Typical value at room temperature, ML-estimated bandgap of CaPClO2: 6.6 eV

Near room temperature, the ML-estimated fundamental gap of Cu1.92K0.08CdSnS4 (I-42m) is 1.9 electron volts.

Similarly, the ML-estimated forbidden gap of CsYCdTe3 is 1.74 electron volts.

The reference value for the ML-estimated band gap of CuAl0.3Ga0.7P2S6 is 2.4 electron-volts.